Calculated results with some random noise added

Q: What does approximate HSE06 give for a single Sn atom replacing Hf directly beside one C atom in place of a host O atom in monoclinic HfO2 (remark: the host may rearrange around C_O–Sn_Hf(+6); C_O–Sn_Hf(+6) may not be converged; the host may rearrange around C_O(+6); C_O(+6) may not be converged)?
A: The binding energy with the Fermi level at the host's own trapped hole's level is -0.76 eV.